1. GeRuSiO6 [P21, monoclinic], oxygen vacancy: ML-DD-RSH-CAM (remark: further charges may be stable) (+1/0) CTL above the VBM 2.2 eV
2. Cu2CdSnSe2S2 [C2, monoclinic], substitutional indium impurity at the cadmium site: ML-r²SCAN with HSE06 band edges (remark: further charges may be stable) (+1/0) CTL above the VBM 0.8 eV